At the ML-r²SCAN+rVV10 level, MgI2(0001)/SnF4(001) shows a shortest interfacial contact distance of 3.19 Å.
At the ML-r²SCAN+rVV10 level, P-3m1 HfS2(0001) on Pm-3m BaPbO3(110) shows a shortest interfacial contact distance of 2.50 Å.
According to ML-r²SCAN+rVV10, TiO2(110) [P42/mnm]/LaScO3(100) has a shortest interfacial contact distance of 1.81 Å.
At the ML-r²SCAN+rVV10 level, TiAl3(112)/KPrO2(10-14) shows a shortest interfacial contact distance of 1.89 Å.
According to ML-r²SCAN+rVV10, ZnO(11-20)/BP(110) has a shortest interfacial contact distance of 1.44 Å.
At the ML-r²SCAN+rVV10 level, P63mc ZnS(10-10) [4H polytype] on I-42m Ag2BaGeS4(100) shows a shortest interfacial contact distance of 2.32 Å.
At the ML-r²SCAN+rVV10 level, ZnTe(110)/CoSi(110) shows a shortest interfacial contact distance of 2.38 Å.
At the ML-r²SCAN+rVV10 level, Bi2O2Te(112)/MgAs4(100) shows a shortest interfacial contact distance of 1.97 Å.
At the ML-r²SCAN+rVV10 level, Mg2Si(111)/LaN(100) shows a shortest interfacial contact distance of 2.07 Å.
At the ML-r²SCAN+rVV10 level, P4mm BaTiO3(100) on Pm-3m CsBr(110) shows a shortest interfacial contact distance of 2.78 Å.
According to ML-r²SCAN+rVV10, MgAu(100)/HfSiO4(110) has a shortest interfacial contact distance of 2.01 Å.
At the ML-r²SCAN+rVV10 level, Co3O4(110)/SiGe(110) shows a shortest interfacial contact distance of 1.68 Å.
According to ML-r²SCAN+rVV10, LaSb(100)/AuSn(10-11) has a shortest interfacial contact distance of 2.73 Å.
According to ML-r²SCAN+rVV10, Fm-3m NaCl(100) on P63/mmc MoTe2(0001) has a shortest interfacial contact distance of 3.57 Å.
At the ML-r²SCAN+rVV10 level, cubic GaN(110)/HoMg(110) shows a shortest interfacial contact distance of 2.18 Å.
At the ML-r²SCAN+rVV10 level, AgScO2(0001)/PbTe(100) shows a shortest interfacial contact distance of 2.50 Å.